Crystal & Symmetry & Theory & Stiffness matrix element C$_{12}$ [GPa] \\
\hline
hexagonal Y$_{4}$AuC$_{2}$S & P-6m2, no. 187 & ML-r²SCAN & 62 \\